Inset: PrCr6Si6 [P6/mmm]; ML-estimated lattice parameter c = 10.52 Å.